Task: estimate the ML-r2SCAN result for ordered FeGa₀.₅Al₀.₅ (P4/mmm, No. 123).
Answer: resistivity times mean free path 15.2 ×10⁻¹⁶ Ω m²

Q: What does ML-r2SCAN give for Na7In5B9Ir27 (P-42m)?
A: The resistivity times mean free path is 18.3 ×10⁻¹⁶ Ω m².

Q: What does ML-r2SCAN give for LaInCuGe₂ (Pm, No. 6)?
A: The resistivity times mean free path is 24.5 ×10⁻¹⁶ Ω m².

Q: What does ML-r2SCAN give for ZrAlB₄ (P6/mmm, No. 191)?
A: The resistivity times mean free path is 13.3 ×10⁻¹⁶ Ω m².

Q: What does ML-r2SCAN give for Ge₂AuSb (I4/mmm, No. 139)?
A: The resistivity times mean free path is 8.2 ×10⁻¹⁶ Ω m².

Task: estimate the ML-r2SCAN result for Y₂FeCoPt₂ (P-4m2, No. 115).
Answer: resistivity times mean free path 21.4 ×10⁻¹⁶ Ω m²

Q: What does ML-r2SCAN give for La₈Ag₂In (C2/m, No. 12)?
A: The resistivity times mean free path is 25.5 ×10⁻¹⁶ Ω m².

Q: What does ML-r2SCAN give for Rb2Tl3Sb (P63/mmc)?
A: The resistivity times mean free path is 116 ×10⁻¹⁶ Ω m².